Machine-learning estimates, not calculations

Crystal & Method & Remark & Work of separation [J/m²] \\
\hline
P6_3/mmc Al5C3N(0001) covered by Pm-3m LaZn(111) & ML-estimated r2SCAN+rVV10 & this method failed a lab check: work of separation & 1.45 \\
Pm-3m Sc3InN(110) covered by Cmcm BaPd(010) & ML-estimated r2SCAN+rVV10 & - & 1.21 \\
P-3m1 Rb2PtC2(11-20) covered by Pm-3m ZrRu(111) & ML-estimated r2SCAN+rVV10 & this method failed a lab check: work of separation & 1.41 \\
I4/m Nb5Se4(100) on Pnma HfSi(210) & ML-estimated r2SCAN+rVV10 & - & 0.92 \\
R-3m RbTmS2(10-14) covered by I4/mmm La2BiO2(103) & ML-estimated r2SCAN+rVV10 & this method failed a lab check: work of separation & 1.18 \\
F-43m LiAlGe(110) covered by Fm-3m GeTe(110) & ML-estimated r2SCAN+rVV10 & - & 1 \\
Fm-3m TiC(100) covered by P-62m TaN(11-20) & ML-estimated r2SCAN+rVV10 & - & 1.3 \\
P4_2/mmc PtS(100) covered by Fm-3m Fe3Al(111) & ML-estimated r2SCAN+rVV10 & this method failed a lab check: work of separation & 3.07 \\
I4_1/amd Zr9S2(001) covered by I4/mcm Mo5Si3(100) & ML-estimated r2SCAN+rVV10 & - & 4.06 \\
P4/nmm CaHBr(001) covered by P6_3mc ZnO(11-20) & ML-estimated r2SCAN+rVV10 & - & 0.62 \\
Pm-3m Ni3Si(100) covered by Cmcm YGe3(010) & ML-estimated r2SCAN+rVV10 & - & 4.39 \\
Pm-3m YbHg(110) on Pm-3m HoTl(110) & ML-estimated r2SCAN+rVV10 & - & 2.03 \\
P63/mmc Cr2AlC(0001) on Imm2 Cu2GeTe3(101) & ML-estimated r2SCAN+rVV10 & - & 3.08 \\
P-3m1 HfTe2(0001) on Fm-3m Li2Te(111) & ML-estimated r2SCAN+rVV10 & this method failed a lab check: work of separation & 0.3 \\
F-43m ScPdSb(100) covered by Fm-3m ScSb(100) & ML-estimated r2SCAN+rVV10 & this method failed a lab check: work of separation & 1.29 \\
Pm-3m LaSn3(110) on P63/mmc Zr2InN(10-10) & ML-estimated r2SCAN+rVV10 & - & 1.73 \\
I4/mmm WSi2(001) covered by Pm-3m Ni3Si(110) & ML-estimated r2SCAN+rVV10 & - & 4.87 \\
Pnma Cd2GeAs4(001) covered by I4/mmm TiGa3(112) & ML-estimated r2SCAN+rVV10 & this method failed a lab check: work of separation & 1.26 \\
Fddd RuGa2(111) covered by Pnma BaCl2(100) & ML-estimated r2SCAN+rVV10 & - & 0.47 \\
P6/mmm YB2(10-11) on Pm-3m PdCu3(100) & ML-estimated r2SCAN+rVV10 & - & 3.06 \\
R-3c Al2O3(01-12) covered by I4/m Ti5Se4(110) & ML-estimated r2SCAN+rVV10 & this method failed a lab check: work of separation & 0.88 \\
Pnma TlAgTe(100) covered by Pm-3m HfIr3(100) & ML-estimated r2SCAN+rVV10 & this method failed a lab check: work of separation & 2.18 \\
Pm-3m ScRh3(110) on Im-3m Mo(110) & ML-estimated r2SCAN+rVV10 & - & 5.01 \\
Fm-3m RbBr(100) covered by Pnna GeAsSe(001) & ML-estimated r2SCAN+rVV10 & - & 0.22 \\